{"compound": "amorphous Ge19Te50Se31", "method": "ML-r2SCAN+rVV10", "remark": "a learned potential made the glass", "formation energy [eV/atom]": -0.02}